Approximate values: calculated results with some random noise added.

The approximate HSE06 number for the complex binding energy (energy cost of separating the pair) for neutral pair from neutral constituents of O-site C complexed with In-site Ga in cubic In<sub>2</sub>O<sub>3</sub> is about 1.50 eV.
The approximate r²SCAN formation energy of a vacancy for V<sub>Ni</sub>-mediated In<sub>Ni</sub> diffusion in Ni is about 1.5 eV.
When interstitial As in the amorphous film of an a-Ti<sub>0.50</sub>Si<sub>0.50</sub>/Si contact (site 3, 2 Ti and 6 Si neighbors, sample 6) is treated with approximate HSE06+SOC, the ΔSBH for electrons is about 0.02 eV.
Approximate HSE06 puts the segregation energy relative to bulk silicon for Mg_Ge or Mg_Si at the Si<sub>0.75</sub>Ge<sub>0.25</sub>/Si(110) interface (1.19×10¹⁴ cm⁻²) (remark: another sort of site lies lower; the alloy is an ordered stand-in) at -0.26 eV.
The table lists the approximate HSE06 metastable transition level (5+/4+) below E<sub>c</sub> for O-site F complexed with O-site N in cassiterite (SnO<sub>2</sub>) (remark: F_O–N_O(+5) may not be converged; the host may rearrange around F_O–N_O(+5)) as 1.8 eV.
In approximate r²SCAN, the [0 0 1] migration barrier associated with migration of the S interstitial in zircon-type HfSiO<sub>4</sub> (I4<sub>1</sub>/amd, 2+ charge state) is about 1.21 eV.
Checked the approximate r²SCAN transition level (4+/+) above E<sub>v</sub> for O-site C complexed with Hf-site Sr in ferroelectric orthorhombic HfO<sub>2</sub> (remark: C_O–Sr_Hf(+4) has rearranged away from the named sites; C_O–Sr_Hf(+4) may not be converged) and got 1.67 eV.
For a system consisting of a Σ5(310) grain boundary in copper with one sulfur atom in interstice 1 and another replacing the host atom at the tight site, the approximate r²SCAN energy of segregation per defect is about -1.11 eV.
For the diffusion activation energy Q of V<sub>Ti</sub>-mediated Nb<sub>Ti</sub> diffusion in hcp Ti (P6<sub>3</sub>/mmc), approximate r²SCAN yields 2.76 eV.
As for As in place of N at the interface of AlN on GaN(0001) (2.85×10¹⁴ per cm²), the interface segregation energy with respect to a bulk-like site in AlN with approximate r²SCAN comes out at -1.6 eV.
Density functional theory with approximate r²SCAN puts the complex binding energy (energy cost of separating the pair) for N<sub>O</sub><sup>4+</sup> + Sr<sub>La</sub><sup>-</sup> -> (N<sub>O</sub>-Sr<sub>La</sub>)<sup>3+</sup> for O-site N complexed with La-site Sr in A-La<sub>2</sub>O<sub>3</sub> (remark: N_O(+4) may not be converged) at 0.60 eV.
For a system consisting of Si-site Ga complexed with a vacancy on the Si sublattice in 4H-SiC (remark: Ga_Si–v_Si(0) can rearrange into a lower defect; Ga_Si–v_Si can rearrange into a lower defect; v_Si can rearrange into a lower defect), the approximate HSE06 complex binding energy (energy cost of separating the pair) for neutral pair from neutral constituents is about 0.2 eV.
This section concerns O-site F complexed with Hf-site La in ferroelectric orthorhombic HfO<sub>2</sub>, whose minimum energy found with respect to the nearest pair for charge 0 and defect–defect distance 4.02 Å in approximate r²SCAN is about 0.3 eV.
Turning to Sb in place of As at the interface of In0.25Ga0.75As on GaAs(001) (0.78×10¹⁴ per cm²), the approximate r²SCAN interface segregation energy with respect to a bulk-like site in GaAs amounts to about 0.07 eV.
Evaluating the complex binding energy (energy cost of separating the pair) for neutral pair from neutral constituents for Zn-site Ga complexed with Zn-site Sn in ZnO with approximate HSE06 gives about 0.3 eV.
